ML-HSE gives Cr incorporated on the Zn sublattice (Cr_Zn) in rhombohedral OPYZn [R-3m, no. 166] (remark: further charges may be stable) a transition level ε(+/0) measured from the VBM of 0.26 eV.